# A fitted model's guesses for materials that may not exist (not calculations)

[ML-r²SCAN+rVV10] SnP2O6 [P21/c]: E_form = -2.13 eV/atom
[ML-r²SCAN] BaSrCuAl3 [Fmmm]: E_form = -0.22 eV/atom